A fitted model's guesses for real and hypothetical materials (not calculations).

[ML-r2SCAN meta-GGA] NaTh₂N₃ (space group P6₃/mmc), (213̄0) surface: ionisation energy = 2.84 eV